Output of a DFT surrogate for known or invented materials

When an isolated Sn solute atom in Cr [Im-3m, cubic] is calculated with ML-r2SCAN, the solution energy relative to the elemental solute is 1.06 eV. When an isolated Si solute atom in Hf [P6_3/mmc, hexagonal] is calculated with ML-r2SCAN, the solution energy relative to the elemental solute is -0.59 eV.